# Values estimated by a neural network for possibly hypothetical materials (not first-principles results)

- SnGeS4 (I-42d), (110) surface: ML-PBEsol IP 6.2 eV
- Ca3Ga4S9 (Cmm2): ML-r2SCAN0 formation energy from the elements -1.5 eV per atom
- In₀.₇₅Al₀.₂₅As₀.₉₃₇₅P₀.₀₆₂₅/Ga₀.₅₆₂₅Al₀.₄₃₇₅As, (001) orientation, at the in-plane lattice constant of GaAs: ML-HSE06 with spin–orbit coupling (remark: this method failed a lab check) conduction band offset of Al₀.₄₃₇₅Ga₀.₅₆₂₅As with respect to In₀.₇₅Al₀.₂₅As₀.₉₃₇₅P₀.₀₆₂₅ 0.6 eV
- 2L-ZrTiTe₄: ML-r2SCAN+rVV10 (remark: this method failed a lab check) work of separation W_sep 0.34 J m-2
- triclinic Sc₂SiGeO₇ (No. 2), at 300 K: ML-r2SCAN lattice contribution to thermal conductivity in the isotopically pure limit 5 W/m·K
- Ni3WO6 (P21/c), (10-2) surface: ML-r2SCAN surface formation energy 1.1 J m-2
- MnAs2F12 (P-1), (001) surface: ML-r2SCAN+rVV10 IP 9.1 eV
- amorphous Ge16Si25Te59: ML-HSE06 (remark: a learned potential made the glass) estimated band gap E_g excluding band-tail states 1.6 eV